Estimates for ideal, clean interfaces

## Td-WTe<sub>2</sub>(001)/body-centered tetragonal In(110)
ML-predicted r2SCAN+rVV10 results
separation work: 0.46 J m-2

## cubic GaAs(111)B/monoclinic PbTi<sub>3</sub>O<sub>7</sub>(001)
ML-predicted r2SCAN+rVV10 results
separation work: 1.11 J m-2

## hexagonal Ta<sub>3</sub>AlC<sub>2</sub>(0001)/orthorhombic PbO(100)
ML-predicted r2SCAN+rVV10 results
remark: this method failed a lab check: work of separation
separation work: 1.14 J m-2

## TiN(001)/Sr-terminated SrSnO<sub>3</sub>(010) (orthorhombic perovskite type)
ML-predicted r2SCAN+rVV10 results
remark: this method failed a lab check: a work of adhesion's change between two substrates
ideal work of separation (W<sub>sep</sub>): 1.17 J m-2

## hexagonal WN(0001)/monoclinic Pd<sub>5</sub>B<sub>2</sub>(100)
ML-predicted r2SCAN+rVV10 results
separation work: 4.78 J m-2

## hexagonal Hf(10-10)/orthorhombic Nb<sub>2</sub>C(201)
ML-predicted r2SCAN+rVV10 results
separation work: 4.81 J m-2

## orthorhombic PtF<sub>4</sub>(110)/fluorite CaF<sub>2</sub>(111)
ML-predicted r2SCAN+rVV10 results
separation work: 0.78 J m-2

## R-3m CdCl2(0001) on P63/mmc InGaO3(10-12)
ML-predicted r2SCAN+rVV10 results
separation work: 0.27 J m-2

## fcc Cu(111)/monoclinic ZrS<sub>3</sub>(001)
ML-predicted r2SCAN+rVV10 results
remark: this method failed a lab check: work of separation
separation work: 1.18 J m-2

## cubic PtAl(110)/orthorhombic Ca<sub>3</sub>SiO(001)
ML-predicted r2SCAN+rVV10 results
remark: this method failed a lab check: work of separation
separation work: 2.49 J m-2

## hexagonal Pt<sub>2</sub>Si<sub>3</sub>(0001)/monoclinic LuTaO<sub>4</sub>(010)
ML-predicted r2SCAN+rVV10 results
remark: this method failed a lab check: work of separation
separation work: 1 J m-2

## cubic LaSe(100)/rhombohedral RbSmSe<sub>2</sub>(10-11)
ML-predicted r2SCAN+rVV10 results
remark: this method failed a lab check: work of separation
separation work: 0.59 J m-2

## MAX-phase V<sub>2</sub>GaC(0001)/anti-PbCl2-type Cs<sub>2</sub>S(100)
ML-predicted r2SCAN+rVV10 results
remark: this method failed a lab check: work of separation
separation work: 0.55 J m-2

## hexagonal AuSn(10-11)/rock-salt HgPo(100)
ML-predicted r2SCAN+rVV10 results
separation work: 1.11 J m-2

## Pnma SrCaSi(100) on Fm-3m CaSe(100)
ML-predicted r2SCAN+rVV10 results
separation work: 0.58 J m-2

## bcc Li(100)/cubic LaRh<sub>2</sub>(110)
ML-predicted r2SCAN+rVV10 results
separation work: 2.06 J m-2

## scheelite-type ZrGeO<sub>4</sub>(001)/ferroelectric orthorhombic ZrO<sub>2</sub>(110)
ML-predicted r2SCAN+rVV10 results
separation work: 1.98 J m-2

## Be(0001)/MoC(10−11) (tungsten carbide type)
ML-predicted r2SCAN+rVV10 results
remark: this method has passed no lab check, and failed one on pairs that react
ideal work of separation (W<sub>sep</sub>): 3.95 J m-2

## orthorhombic NbB(001)/rhombohedral Y<sub>2</sub>C(0001)
ML-predicted r2SCAN+rVV10 results
separation work: 2.77 J m-2

## fcc Cu(100)/tetragonal Nb<sub>5</sub>Te<sub>4</sub>(100)
ML-predicted r2SCAN+rVV10 results
separation work: 0.93 J m-2

## cubic Ir(111)/cubic Ba<sub>3</sub>SnO(111)
ML-predicted r2SCAN+rVV10 results
separation work: 2.83 J m-2

## δ-Ni<sub>2</sub>Si(001)/orthorhombic CoGe<sub>2</sub>(111)
ML-predicted r2SCAN+rVV10 results
separation work: 2.78 J m-2

## β′-NbRu(101)/orthorhombic CaZrO<sub>3</sub>(010)
ML-predicted r2SCAN+rVV10 results
remark: this method failed a lab check: work of separation
separation work: 2.23 J m-2

## L10 NbIr(101)/tetragonal Cr<sub>5</sub>B<sub>3</sub>(112)
ML-predicted r2SCAN+rVV10 results
separation work: 5.05 J m-2

## Td-TaIrTe<sub>4</sub>(001)/orthorhombic Sr<sub>2</sub>In<sub>2</sub>O<sub>5</sub>(100)
ML-predicted r2SCAN+rVV10 results
remark: this method failed a lab check: work of separation
separation work: 0.55 J m-2

## L-Mg<sub>2</sub>NF(101)/hexagonal WS<sub>2</sub>(0001)
ML-predicted r2SCAN+rVV10 results
separation work: 0.41 J m-2

## tetragonal Hf<sub>2</sub>Si(211)/cubic Na<sub>2</sub>Se(110)
ML-predicted r2SCAN+rVV10 results
remark: this method failed a lab check: work of separation
separation work: 1.11 J m-2

## B2 ErMg(100)/CsCl-type NdCd(110)
ML-predicted r2SCAN+rVV10 results
separation work: 2.04 J m-2

## Pnma SrSnO3(001) on Fd-3m Co3O4(110)
ML-predicted r2SCAN+rVV10 results
separation work: 2.61 J m-2

## rhombohedral GaF<sub>3</sub>(01-12)/pyroxene-type BiGaO<sub>3</sub>(010)
ML-predicted r2SCAN+rVV10 results
separation work: 0.38 J m-2

## fluorite-type NiSi<sub>2</sub>(110)/fcc Pt(100)
ML-predicted r2SCAN+rVV10 results
separation work: 4.49 J m-2

## hexagonal ZrB<sub>2</sub>(10-11)/B2 TiRe(100)
ML-predicted r2SCAN+rVV10 results
separation work: 5.66 J m-2